formula, space group, theory, result
Rb2RhBr5, Cmcm, ML-r²SCAN+rVV10, effective mass of a hole (m*h) 4 m_0
Ba(NZn)Br, P-1, "ML-r²SCAN, averaged at 300 K, over all directions", average hole effective mass 2.2 m_0
monoclinic TlVPtO5, P2_1/c, ML-r2SCAN meta-GGA, effective mass of a hole (m*h) 2.5 m_0
Zn2GaSbN4, P2/c, ML-r²SCAN+rVV10, effective mass of a hole (m*h) 1.1 m_0
SrMoF7, P21, ML-r²SCAN+U, effective mass of a hole (m*h) 26 m_0
monoclinic Ho2NiMnO6, P2_1/c, ML-r²SCAN+U, effective mass of a hole (m*h) 2.0 m_0
rhombohedral CoInGa2(BO3)4, R-3, ML-r2SCAN meta-GGA, effective mass of a hole (m*h) 4 m_0
monoclinic Rb2Y2ZrSe6, C2/m, ML-r²SCAN+rVV10, effective mass of a hole (m*h) 0.6 m_0
trigonal K3Sb2Cl9, P321, ML-r²SCAN+rVV10, effective mass of a hole (m*h) 1.0 m_0
orthorhombic Ca2V3PO12, C222_1, ML-r2SCAN meta-GGA, effective mass of a hole (m*h) 5 m_0
cubic Tl2OsBr6, Fm-3m, ML-r²SCAN+rVV10, effective mass of a hole (m*h) 3 m_0
hexagonal TiH2Br3, P6_3/mmc, ML-r²SCAN+rVV10, effective mass of a hole (m*h) 4 m_0
orthorhombic SrSnB4Te2S7O7, Pmn2_1, "an ML model of a calculation of effective masses (r²SCAN on HSE06's structure, without spin-orbit coupling)", average hole effective mass 2.3 m_0
monoclinic Sr2PaYSb4, P2/m, ML-r²SCAN+rVV10, effective mass of a hole (m*h) 0.5 m_0
monoclinic C7H6O3Te, P2_1/c, ML-r²SCAN+rVV10, effective mass of a hole (m*h) 3.1 m_0
orthorhombic Mg3SiO4Cl2, Pnma, ML-r2SCAN meta-GGA, effective mass of a hole (m*h) 4 m_0
monoclinic SiH3Cl, P2_1/c, ML-r²SCAN+rVV10, effective mass of a hole (m*h) 4 m_0
PbNb2O6, P-1, ML-r²SCAN+U, effective mass of a hole (m*h) 1.8 m_0
orthorhombic CdSb, Pbca, ML-r2SCAN meta-GGA, effective mass of a hole (m*h) 0.25 m_0
triclinic Hg8H24Cl2CuN4O8, P-1, ML-r²SCAN+rVV10, effective mass of a hole (m*h) 6 m_0
YGaF6, C2/m, ML-r²SCAN+rVV10, effective mass of a hole (m*h) 4 m_0
monoclinic CuRh(SO4)2, C2/m, ML-r2SCAN meta-GGA, effective mass of a hole (m*h) 5 m_0
Cs2KIrO6, I-42d, ML-r2SCAN meta-GGA, effective mass of a hole (m*h) 18 m_0
monoclinic MgTi2O5, Cc, ML-r2SCAN meta-GGA, effective mass of a hole (m*h) 4 m_0